ScHf2B2P2 (P-3m1) by ML-r2SCAN => bulk modulus B 168 GPa
ScCu3SnPb3 (Cm) by ML-r2SCAN => ρ(300 K) 30.9 uOhm cm